Estimated by a model fitted to DFT

{"formula": "film of Tc (0001) [P6_3/mmc] on Ni2Ge (100) [Pnma]", "xc": "surrogate r²SCAN+rVV10", "work of separation [J m-2]": 3.66}
{"formula": "film of PdHg (110) [P4/mmm] on TiSi2 (111) [Fddd]", "xc": "surrogate r²SCAN+rVV10", "work of separation [J m-2]": 2.07}
{"formula": "film of ZrCl2 (0001) [R3m] on BaSnO3 (110) [Pm-3m]", "xc": "surrogate r²SCAN+rVV10", "work of separation [J m-2]": 0.38}
{"formula": "film of CaCd2Sb2 (0001) [P-3m1] on CuInS2 (110) [I-42d]", "xc": "surrogate r²SCAN+rVV10", "work of separation [J m-2]": 0.69}
{"formula": "film of AgI (111)B [F-43m] on ThSe2 (001) [Pnma]", "xc": "surrogate r²SCAN+rVV10", "work of separation [J m-2]": 0.61}
{"formula": "film of Nb (110) [Im-3m] on Ga2Te5 (121) [I4/m]", "xc": "surrogate r²SCAN+rVV10", "remark": "this method failed a lab check: work of separation", "work of separation [J m-2]": 2.83}
{"formula": "Ir(001) on ZrO2(110) (polar orthorhombic hafnia structure)", "xc": "surrogate r²SCAN+rVV10", "remark": "this method failed a lab check: a work of adhesion's change between two substrates", "work of separation [J m-2]": 1.82}
{"formula": "film of MoO2 (100) [P4_2/mnm] on As2Te3 (001) [C2/m]", "xc": "surrogate r²SCAN+rVV10", "remark": "this method failed a lab check: work of separation", "work of separation [J m-2]": 0.32}
{"formula": "film of MoSi2 (101) [I4/mmm] on SrN6 (011) [Fddd]", "xc": "surrogate r²SCAN+rVV10", "remark": "this method failed a lab check: work of separation", "work of separation [J m-2]": 0.6}
{"formula": "film of CaSnO3 (100) [Pnma] on TlBr (110) [Pm-3m]", "xc": "surrogate r²SCAN+rVV10", "work of separation [J m-2]": 0.9}
{"formula": "film of TbHg (111) [Pm-3m] on BaPd (010) [Cmcm]", "xc": "surrogate r²SCAN+rVV10", "work of separation [J m-2]": 1.39}
{"formula": "film of K3P (0001) [P6_3/mmc] on RuGa2 (001) [Fddd]", "xc": "surrogate r²SCAN+rVV10", "work of separation [J m-2]": 0.85}
{"formula": "film of Nd2O2S (0001) [P-3m1] on ZnWO4 (110) [P2/c]", "xc": "surrogate r²SCAN+rVV10", "work of separation [J m-2]": 1.19}
{"formula": "film of AuI (001) [P4_2/ncm] on SrAs (10-10) [P-62m]", "xc": "surrogate r²SCAN+rVV10", "work of separation [J m-2]": 0.58}
{"formula": "Pm-3m VTc(100) on Pm-3n Nb3Ge(111)", "xc": "surrogate r²SCAN+rVV10", "work of separation [J m-2]": 5.06}
{"formula": "Fddd RuGa2(010) on P4/nmm NdOCl(001)", "xc": "surrogate r²SCAN+rVV10", "work of separation [J m-2]": 0.35}